Machine-learning estimates, not calculations

β-silicon nitride, tantalum–hydrogen complex (Ta_Si–H_i) by estimated hybrid DFT (HSE06) => binding energy (positive if they attract) (Fermi level at mid-gap) 1.04 eV
4H-silicon carbide, oxygen–nickel complex (O_C–Ni_i) by ML-hybrid DFT (HSE06) => binding energy (positive if they attract) (O_C(0) + Ni_i(0) → O_C–Ni_i(0)) 1.32 eV
zinc(II) oxide (ZnO), copper–titanium complex (Cu_Zn–Ti_Zn) by ML-estimated hybrid DFT (HSE06) => binding energy (positive if they attract) (Cu_Zn(0) + Ti_Zn(+1) → Cu_Zn–Ti_Zn(+1)) 0.6 eV
IGZO (InGaZnO4) (P2/m), gallium–sulfur complex (Ga_Zn–S_O), ordered arrangement of the alloy atoms by surrogate hybrid DFT (HSE06) => binding energy (positive if they attract) (Ga_Zn(+1) + S_O(+4) → Ga_Zn–S_O(+5)) -1.98 eV
alpha-aluminum oxide, complex formed by yttrium substituting for aluminum and an interstitial vanadium atom by surrogate hybrid DFT (HSE06) => binding energy (positive if they attract) (between neutral defects) 0.57 eV
ferroelectric orthorhombic hafnia, hafnium–oxygen complex (Hf_O–O_Hf) by ML-predicted hybrid DFT (HSE06) => binding energy (positive if they attract) (Fermi level at the conduction band's bottom) 3.1 eV
low quartz (silicon dioxide), fluorine–lithium complex (F_O–Li_i) by ML-hybrid DFT (HSE06) => binding energy (positive if they attract) (F_O(-1) + Li_i(+1) → F_O–Li_i(0)) 1.76 eV
wurtzite AlN (P63mc), Hf on Al's site next to interstitial Cl by estimated hybrid DFT (HSE06) => binding energy (positive if they attract) (Hf_Al(+1) + Cl_i(+1) → Hf_Al–Cl_i(+2)) -0.21 eV
gallium(III) nitride (GaN), silver–gallium complex (Ag_Ga–Ga_N) by ML-hybrid DFT (HSE06) => binding energy (positive if they attract) (Ag_Ga(-2) + Ga_N(0) → Ag_Ga–Ga_N(-2)) 0.99 eV